{"compound": "pyrochlore Zr2Y2O7", "system": "(110)-oriented surface", "method": "ML-r2SCAN", "ionisation energy [eV]": 5.71}